These calculated values have been blurred a little, so none is exact.

Checked the approximate r²SCAN lowest energy found relative to the nearest pair (charge -3, 4.48 Å apart) for C_O–Sc_Hf in ordered Hf0.5Zr0.5O2 (Pc, alloy with ordered site occupancy) and got -0.3 eV.
If approximate r²SCAN is used for C_O–Ta_Hf in ferroelectric orthorhombic hafnium oxide, the resulting lowest energy found relative to the nearest pair (charge -1, 4.07 Å apart) is about 0.87 eV.
The lowest energy found relative to the nearest pair (charge -3, 4.54 Å apart) that approximate r²SCAN assigns to Ca_Hf–Lu_Hf in baddeleyite-type hafnium oxide is about -0.21 eV.
Modelling N_O–N_O in rhombohedral lanthanum aluminate with approximate r²SCAN, one finds that the lowest energy found relative to the nearest pair (charge -2, 5.37 Å apart) is about 0.1 eV.
The lowest energy found relative to the nearest pair (charge +4, 4.36 Å apart) that approximate r²SCAN assigns to O_C–S_C in 4H-silicon carbide (remark: O_C–S_C(+4) may not be converged) is about -0.61 eV.
The approximate r²SCAN prediction for the lowest energy found relative to the nearest pair (charge 0, 4.89 Å apart) of F_O–La_Hf in hafnium silicate (HfSiO4) (I4_1/amd) is about 0.44 eV.
Note that the approximate r²SCAN lowest energy found relative to the nearest pair (charge -2, 3.9 Å apart) for B_Si–C_N in sinoite (disilicon dinitride oxide) (remark: B_Si–C_N can rearrange into a lower defect) is -0.69 eV.
For Sb_Si–Sn_Si in diamond cubic silicon, the approximate r²SCAN lowest energy found relative to the nearest pair (charge +1, 4.52 Å apart) is 0.07 eV.
Approximate r²SCAN | O on N's site next to Sc on Ga's site in wurtzite GaN (P63mc) | lowest energy found relative to the nearest pair (charge +1, 3.73 Å apart) | about 0.3 eV
For reference, the approximate r²SCAN lowest energy found relative to the nearest pair (charge -3, 4.4 Å apart) for N_O–Sr_Zr in m-zirconia is about -0.25 eV.
If approximate r²SCAN is used for Al_Ge–S_Ge in diamond-cubic germanium, the resulting lowest energy found relative to the nearest pair (charge +1, 5.68 Å apart) is about 0.44 eV.
The approximate r²SCAN number for the lowest energy found relative to the nearest pair (charge -3, 4.01 Å apart) of F on O's site next to a vacancy of Si in ZrSiO4 (I41/amd) (remark: F_O–v_Si can rearrange into a lower defect) is 1.6 eV.
The short answer is that the approximate r²SCAN lowest energy found relative to the nearest pair (charge +2, 5.45 Å apart) for Si_Ga–Si_Ga in 3C-gallium phosphide is -0.14 eV.
Method: approximate r²SCAN; property: lowest energy found relative to the nearest pair (charge -4, 4.54 Å apart); structure: Ba on Hf's site next to Ca on Hf's site in monoclinic HfO2 (P21/c); value: 0.15 eV.
